Machine-learning estimates for possibly hypothetical materials

When a-Ga26La25Ge28Se21 is calculated with ML-r²SCAN with HSE06's shift (remark: a learned potential made the glass; this method failed a lab check), the estimated E_Tauc is 1.5 eV.
We ran ML-r²SCAN on PtGa3ZrCa18Li15 (#187) and found that its ω_p is 1.9 eV.